Properties predicted by machine learning for materials that may not exist (not simulated directly):

Ba₅Sb₄O₁₅ [P3̄m1] was studied in ML-r²SCAN, where its electron eff. mass (ab plane) equals 0.278 mₑ.
Ba3CaTiO6 [R-3c] was studied in ML-r²SCAN, where its electron eff. mass (ab plane) equals 3.7 mₑ.
Within ML-r²SCAN, Mg₃TaON₃ [R3m] is found to have an electron eff. mass (ab plane) of 0.45 mₑ.
Within ML-r²SCAN, Cs₂KFeH₆ [P3̄m1] is found to have an electron eff. mass (ab plane) of 4.7 mₑ.
Zn₂(LaS₃)Br [R3̄c] was studied in ML-r²SCAN, where its electron eff. mass (ab plane) equals 0.72 mₑ.
Hg₅Ta₄O₁₅ [P3̄m1] was studied in ML-r²SCAN, where its electron eff. mass (ab plane) equals 0.36 mₑ.
Within ML-r2SCAN+rVV10, LiHoThSeS₃ [R3̄m] is found to have an electron eff. mass (ab plane) of 0.64 mₑ.
Within ML-r²SCAN, Na₂CaSi [P6₃/mmc] is found to have an electron eff. mass (ab plane) of 0.234 mₑ.
Within ML-r²SCAN, Rb₃SiF₇ [P4/mbm] is found to have an electron eff. mass (ab plane) of 0.53 mₑ.
Within ML-r²SCAN, AuZrF6 [I4/mmm] is found to have an electron eff. mass (ab plane) of 1.36 mₑ.
Within ML-r²SCAN, MgZnSi₂As₄ [I4̄] is found to have an electron eff. mass (ab plane) of 0.31 mₑ.
Within ML-r2SCAN+rVV10, Sb₃NS₃ [P6₃/m] is found to have an electron eff. mass (ab plane) of 0.76 mₑ.
BaPd4O8 [R-3m] was studied in ML-r²SCAN, where its electron eff. mass (ab plane) equals 4.2 mₑ.
Ag2InAlTe4 [I-4] was studied in ML-r2SCAN+rVV10, where its electron eff. mass (ab plane) equals 0.119 mₑ.
BaMg₂As₂ [I4/mmm] was studied in ML-r²SCAN, where its electron eff. mass (ab plane) equals 0.31 mₑ.
Cs₃Rb(SeO₃)₂ [P3̄m1] was studied in ML-r2SCAN+rVV10, where its electron eff. mass (ab plane) equals 1.97 mₑ.
Within ML-r2SCAN+rVV10, Cs2PdI4 [P4/mmm] is found to have an electron eff. mass (ab plane) of 0.66 mₑ.
Cu2Pt(NH3)2(GeN)6 [P-3m1] was studied in ML-r2SCAN+rVV10, where its electron eff. mass (ab plane) equals 0.38 mₑ.
KTaWO₆ [R3] was studied in ML-r²SCAN, where its electron eff. mass (ab plane) equals 1.93 mₑ.
Cs₆PSb [P6̄m2] was studied in ML-r2SCAN+rVV10, where its electron eff. mass (ab plane) equals 0.280 mₑ.
Within ML-r²SCAN, CeCu₂NpO₂Se₂ [P4mm] is found to have an electron eff. mass (ab plane) of 1.01 mₑ.
Nb₃SCl₇ [P3m1] was studied in ML-r2SCAN+rVV10, where its electron eff. mass (ab plane) equals 6.1 mₑ.
Within ML-r²SCAN, SrMn2P2 [R-3m] is found to have an electron eff. mass (ab plane) of 0.82 mₑ.
Within ML-r²SCAN, TlNb₃O₆(SeO₃)₂ [P3̄m1] is found to have an electron eff. mass (ab plane) of 0.99 mₑ.
KRbV₄F₂₂ [I4/mcm] was studied in ML-r²SCAN, where its electron eff. mass (ab plane) equals 23.3 mₑ.
Mg₂BiTaO₆ [R3] was studied in ML-r²SCAN, where its electron eff. mass (ab plane) equals 1.26 mₑ.
Within ML-r²SCAN, Sr₃P₆O₆N₈ [P3̄] is found to have an electron eff. mass (ab plane) of 0.84 mₑ.
Within ML-r2SCAN+U, Mn₃W(AsO₄)₆ [R3] is found to have an electron eff. mass (ab plane) of 4.7 mₑ.
Within ML-r2SCAN+U+rVV10, CsMn₂AlSbCl₁₂ [R3m] is found to have an electron eff. mass (ab plane) of 2.9 mₑ.
Within ML-r2SCAN+U, K₂NaVOF₅ [I4mm] is found to have an electron eff. mass (ab plane) of 15.3 mₑ.
BaCo2Pt2O8 [I41/acd] was studied in ML-r2SCAN+U, where its electron eff. mass (ab plane) equals 5.7 mₑ.
AlAsP [R3̄m] was studied in ML-r2SCAN+rVV10, where its electron eff. mass (ab plane) equals 0.33 mₑ.